{"formula": "Y12Ni5In", "sg": "Immm", "xc": "ML-r²SCAN", "plasma frequency ω_p [eV]": 1.6}
{"formula": "two-layer SiTe2", "xc": "ML-r2SCAN+rVV10", "remark": "this method failed a lab check", "work of adhesion [J m⁻²]": 0.30}
{"formula": "HfW–HfO2 interface", "xc": "ML-r²SCAN", "remark": "a learned potential made the glass; this method failed a lab check", "gate electrode EWF [eV]": 3.5}
{"formula": "AgNbO3/PbTiO3 on PrScO3(001)", "xc": "an ML model of a dielectric-dependent hybrid + SOC", "remark": "this method failed a lab check", "valence-band edge of the first layer above that of the second layer [eV]": -0.3}